ML estimates for real and hypothetical materials

[ML-r2SCAN+rVV10 and r2SCAN] Sr₅OS₄ (space group I4, No. 79): largest thickness-shear coupling k² = 1 %
[ML-r2SCAN+rVV10 and r2SCAN] Ca2Sn2As3P (space group C2): largest thickness-shear coupling k² = 21 %